Machine-learning estimates, not calculations

Q: What does estimated HSE06 give for Al on the Hf site next to substitutional K on the Hf sublattice in HfZrO4 (space group Pc) (an ordered alloy) (remark: shallow levels aren't counted)?
A: The -2/-4 thermodynamic level (from VBM) is 2.27 eV.

Q: What does estimated HSE06 give for germanium on the gallium site next to zinc replacing a gallium atom in beta-Ga2O3 (space group C2/m) (remark: shallow levels aren't counted)?
A: The thermodynamic charge transition level (+2/+1) from the valence band is 0.33 eV.

Q: What does ML-predicted HSE06 give for Ge at a site normally held by Zr paired with one B atom in place of a host Zr atom at nearest-neighbour distance in baddeleyite (ZrO2) (remark: shallow levels aren't counted)?
A: The location of ε(0/-1) above the valence band edge is 1.12 eV.

Task: estimate the ML-predicted HSE06 result for an I_O substitution next to La on the Ge site in rutile GeO2 (remark: shallow levels aren't counted).
Answer: transition level above valence band (+1/0) 1.04 eV

Q: What does ML-HSE06 give for Ge on C's site next to interstitial Ni in C (space group Fd-3m) (remark: shallow levels aren't counted)?
A: The thermodynamic 0/-1 level above the valence band is 4.25 eV.

Q: What does ML-HSE06 give for a complex of a Cl_S substitution and a K atom at an interstitial site in 2H-MoS2 (remark: shallow levels aren't counted)?
A: The energy of the +1/0 transition above the valence band top is 1.33 eV.

Q: What does ML-HSE06 give for Ag occupying one Si site immediately neighbouring Te on the Si sublattice in diamond cubic Si (remark: shallow levels aren't counted)?
A: The 0/-1 level, VBM-referenced is 0.91 eV.

Q: What does ML-estimated HSE06 give for substitutional Zn on the Mg site and Sc at a site normally held by Mg side by side in periclase (MgO) (remark: shallow levels aren't counted)?
A: The energy of the 0/-1 transition above the valence band top is 6.3 eV.

Task: estimate the ML-HSE06 result for an extra Cu atom between lattice sites with W on the In sublattice as its nearest neighbour in bixbyite In2O3 (remark: shallow levels aren't counted).
Answer: E(+5/+4) − E_VBM 0.52 eV

Q: What does ML-estimated HSE06 give for the Mg_Ge-Mn_i pair in zinc-blende SiGe (space group F-43m) (an ordered alloy) (remark: shallow levels aren't counted)?
A: The +1/0 ionization level above the VBM is 0.07 eV.

Task: estimate the ML-predicted hybrid DFT (HSE06) result for a defect pair of a substitutional Nb impurity at the Hf site and an interstitial vanadium atom in baddeleyite-type HfO2 (remark: shallow levels aren't counted).
Answer: donor level (0/1+) above Ev 3.88 eV

Task: estimate the estimated HSE06 result for the O_i defect immediately neighbouring substitutional Re on the Si site in β-Si3N4 (remark: shallow levels aren't counted).
Answer: thermodynamic charge transition level (+2/+1) from the valence band 0.5 eV

Task: estimate the estimated HSE06 result for the first-neighbour pair formed by the Si_O substitutional defect and the Si_La substitutional defect in hexagonal La2O3 (remark: shallow levels aren't counted).
Answer: transition level above valence band (+3/+1) 2.92 eV

Task: estimate the ML-estimated HSE06 result for the F_O-Be_i complex in α-quartz SiO2 (space group P3221) (remark: shallow levels aren't counted).
Answer: transition level above valence band (+1/-1) 6.55 eV

Q: What does estimated HSE06 give for selenium at a carbon site next to titanium on the silicon site in 4H-SiC (remark: shallow levels aren't counted)?
A: The ε(+2/+1) − E_V is 1.86 eV.

Task: estimate the ML-HSE06 result for La on the Be site next to a Sr_Be substitution in wurtzite BeO (space group P63mc) (remark: shallow levels aren't counted).
Answer: transition level for +2/+1 relative to the VBM 0.63 eV

Q: What does surrogate HSE06 give for the nearest-neighbour configuration of a single Mo atom replacing Al and a single C atom replacing Al in corundum (Al2O3) (remark: shallow levels aren't counted)?
A: The transition level above valence band (-1/-2) is 5.67 eV.

Task: estimate the surrogate HSE06 result for Ag on the Cd sublattice next to Mg substituting for Cd in sphalerite-type CdTe (remark: shallow levels aren't counted).
Answer: transition level above valence band (0/-1) 0.18 eV

Q: What does surrogate HSE06 give for the Na-on-Ga substitution and Sn on the Ga sublattice on neighbouring sites in zinc-blende GaAs (remark: shallow levels aren't counted)?
A: The transition level above valence band (0/-1) is 0.09 eV.

Task: estimate the ML-HSE06 result for the Ti_Cu-Mn_i pair in Cu2O (space group Pn-3m) (remark: shallow levels aren't counted).
Answer: position of the +3/+2 level above the VBM 0.09 eV

Task: estimate the ML-estimated HSE06 result for Cd substituting for Ga as a nearest neighbour of the Y-on-Ga substitution in wurtzite GaN (remark: shallow levels aren't counted).
Answer: transition level above valence band (0/-1) 0.5 eV

Q: What does ML-predicted HSE06 give for a vacant Al site beside a vacant Al site in wurtzite AlN (remark: shallow levels aren't counted)?
A: The transition level above valence band (-3/-4) is 3.29 eV.

Task: estimate the estimated HSE06 result for Sr on Sc's site next to interstitial O in bixbyite Sc2O3 (remark: shallow levels aren't counted).
Answer: 0/-1 ionization level above the VBM 1.23 eV

Q: What does ML-predicted HSE06 give for the 1NN complex of one C atom in place of a host O atom with the C interstitial in rutile TiO2 (remark: shallow levels aren't counted)?
A: The +4/+2 thermodynamic level (from VBM) is 2.32 eV.